Machine-learning estimates (not calculations).

According to ML-r2SCAN+rVV10 with HSE06 band edges, orthorhombic Mg2SiO4 (100)/trigonal La2O3 (0001) has a valence band offset ΔEv (positive if lower in La2O3) of -0.93 eV.
According to ML-r2SCAN+rVV10 with HSE06 band edges, rhombohedral NiTiO3 (10-11)/cubic Gd3Ga5O12 (110) (remark: 4f levels left out) has a valence band offset ΔEv (positive if lower in Gd3Ga5O12) of 0.61 eV.
At the ML-r2SCAN+rVV10 with HSE06 band edges level, cubic BP (110)/cubic PbSe (111) shows a valence band offset ΔEv (positive if lower in PbSe) of -1.05 eV.
According to ML-r2SCAN+rVV10 with HSE06 band edges, hexagonal SrCuAs (0001)/rhombohedral RbErS2 (10-11), coincidence cell 3 (remark: 4f levels left out) has a valence band offset ΔEv (positive if lower in RbErS2) of 3.33 eV.
According to ML-r2SCAN+rVV10 with HSE06 band edges, orthorhombic Cu2MgSiS4 (010)/orthorhombic Ca2Si (001) has a valence band offset ΔEv (positive if lower in Ca2Si) of -1.88 eV.
According to ML-r2SCAN+rVV10 with HSE06 band edges, orthorhombic Mg2PN3 (100)/tetragonal ThSiO4 (100) has a valence band offset ΔEv (positive if lower in ThSiO4) of 2.83 eV.
At the ML-r2SCAN+rVV10 with HSE06 band edges level, cubic Cs2PtCl6 (110)/rhombohedral BiAlO3 (11-20) shows a valence band offset ΔEv (positive if lower in BiAlO3) of -0.73 eV.
According to ML-r2SCAN+rVV10 with HSE06 band edges, P2/c InNbO4(110) on I41/amd SrCu2O2(100) has a valence band offset ΔEv (positive if lower in SrCu2O2) of -2.46 eV.
At the ML-r2SCAN+rVV10 with HSE06 band edges level, tetragonal BaTiO3 (100)/rhombohedral Al2O3 (0001) shows a valence band offset ΔEv (positive if lower in Al2O3) of 0.67 eV.
At the ML-r2SCAN+rVV10 with HSE06 band edges level, trigonal TiS2 (0001)/rhombohedral ZnGeO3 (0001) shows a valence band offset ΔEv (positive if lower in ZnGeO3) of 1.01 eV.
At the ML-r2SCAN+rVV10 with HSE06 band edges level, rhombohedral BaGeF6 (11-20)/orthorhombic CuSbS2 (001), coincidence cell 2 shows a valence band offset ΔEv (positive if lower in CuSbS2) of -5.06 eV.
At the ML-r2SCAN+rVV10 with HSE06 band edges level, F-43m TmNiSb(110) on P-3m1 La2O2S(0001) (remark: 4f levels left out) shows a valence band offset ΔEv (positive if lower in La2O2S) of 2.98 eV.